Estimates, from a fitted model

Columns: ML-estimated thermal conductivity [W/(m K)]; ML-estimated Hill shear modulus [GPa]; ML-estimated formation enthalpy [eV per atom]
Yb<sub>3</sub>Ga<sub>5</sub>O<sub>12</sub> garnet: 5.9 84 -2.86
CuCo<sub>0.3</sub>Sn<sub>1.7</sub>S<sub>4</sub>: 1.15 27.9 -0.50
Ca<sub>0.2</sub>Ce<sub>0.001</sub>F<sub>2.8</sub>: 1.58 5.1 -0.92
BaH4SO6: 1.08 12.9 -1.75
MgGeSb2 (I-42d): 6.3 19.5 -0.16
Rh<sub>3</sub>Ti<sub>2</sub>S<sub>2</sub>: 3.84 72 -0.94
YbVS<sub>4</sub>: 1.90 22.0 -1.35
HfSiS4: 2.72 26.7 -1.30
Cr<sub>0.7</sub>Fe<sub>0.3</sub>Si<sub>2</sub>: 7.0 139 -0.28
Sc1.1Er0.9Si2O7: 5.4 71 -3.55
SbCoFe: 18.2 59 -0.09
MgCu<sub>2</sub>S<sub>2</sub>: 1.39 38.6 -0.82
NiIr<sub>2</sub>Se<sub>4</sub>: 1.96 38.6 -0.34
cubic Lu<sub>1.99</sub>Yb<sub>0.01</sub>O<sub>3</sub> (Ia-3): 10.2 75 -3.91
orthorhombic Be<sub>3</sub>Ir<sub>2</sub>O<sub>7</sub> (Ccce): 15.5 89 -1.88
H<sub>14</sub>Ge<sub>6</sub>N<sub>5</sub>O<sub>3</sub>: 3.31 12.6 -0.46